Machine-learning estimates, not calculations

[ML-estimated r2SCAN+rVV10] Cu₃Au(111)/YOF(0001) interface (remark: this method failed a lab check: a work of adhesion's change between two substrates): interface separation energy = 0.42 J/m2
[ML-estimated r2SCAN+rVV10] Ta₄N₅(001)/Cu₁₅Si₄(100) stack: work of separation per unit area = 2.06 J/m2
[ML-estimated r2SCAN+rVV10] ScSi(010)/WN(10-10) stack: work of separation per unit area = 2.35 J/m2
[ML-estimated r2SCAN+rVV10] Cu₃Sn(100)/IrGe(011) stack: work of separation per unit area = 2.46 J/m2
[ML-estimated r2SCAN+rVV10] cubic C(111)/PbBrF(001) stack: work of separation per unit area = 0.2 J/m2
[ML-estimated r2SCAN+rVV10] PbTi₃O₇(100)/Bi₂O₂Te(112) stack: work of separation per unit area = 0.53 J/m2
[ML-estimated r2SCAN+rVV10] RuO₂(100)/Ta(110) stack: work of separation per unit area = 5.36 J/m2
[ML-estimated r2SCAN+rVV10] ZrTe₂(0001)/CoAl(100) stack: work of separation per unit area = 2.23 J/m2
[ML-estimated r2SCAN+rVV10] I41/amd WB(001) on Fm-3m NaH(100) (remark: this method failed a lab check: work of separation): work of separation per unit area = 1.22 J/m2
[ML-estimated r2SCAN+rVV10] Fe₃Si(110)/Al(110) stack: work of separation per unit area = 3.14 J/m2
[ML-estimated r2SCAN+rVV10] CuAu(101)/YAlO₃(100) interface (remark: this method failed a lab check: a work of adhesion's change between two substrates): interface separation energy = 1.08 J/m2
[ML-estimated r2SCAN+rVV10] PdGa(110)/Sn(110) stack: work of separation per unit area = 2.09 J/m2
[ML-estimated r2SCAN+rVV10] MgAg(111)/K₃Sb(0001) stack (remark: this method failed a lab check: work of separation): work of separation per unit area = 0.84 J/m2
[ML-estimated r2SCAN+rVV10] NiS(11-20)/NbAu₂(10-10) stack: work of separation per unit area = 3.47 J/m2
[ML-estimated r2SCAN+rVV10] Fm-3m LaS(100) on Pbcm PbO(100) (remark: this method failed a lab check: work of separation): work of separation per unit area = 0.52 J/m2
[ML-estimated r2SCAN+rVV10] MgSiAs₂(101)/IrAs₃(100) stack: work of separation per unit area = 1.26 J/m2